ML-r²SCAN+rVV10 with HSE06 band edges predicts that the AuI(001)/cubic CdS(100) interface has a conduction band step from CdS to AuI of 0.55 eV.

ML-r²SCAN+rVV10 gives ScGdS in No. 139 an interband contribution to ε_2 at 5 eV of 5.70.

ML-r2SCAN predicts that Ca2ZrPt4Al3 in P-4m2 has a R(550 nm) of 54.8 %.

ML-r2SCAN predicts that TiTaNbRh in P4mm has a lowest unscreened intraband plasma energy over electric-field directions of 3.60 eV.